We used a machine-learned model to estimate what the named method would give for every value below; these are not calculations or measurements. Some random noise has been added.

If surrogate r2SCAN is used for an extra Cr atom between lattice sites at the interface that Si(110) forms with Ca (remark: an idealized interface), the resulting bulk-to-interface segregation energy is about -0.8 eV.
The interfacial dopant segregation energy for interstitial Ag at the plane of contact between YGa and Si(111) (remark: an idealized interface), according to surrogate r2SCAN, is -4.20 eV.
In surrogate r2SCAN, the segregation energy (best interface site versus semiconductor bulk, negative values favour pile-up) associated with a single Sb atom replacing Ge at an interface site in the ErSi (CrB type)/Ge(110) stack (remark: an idealized interface) is -1.5 eV.
When the nearest-neighbour configuration of one B atom in place of a host Mo atom and Au occupying one Mo site in MoS2 (P63/mmc) is treated with surrogate HSE06, the binding energy (neutral pair relative to its separate neutral parts, positive if bound) is 1.12 eV.
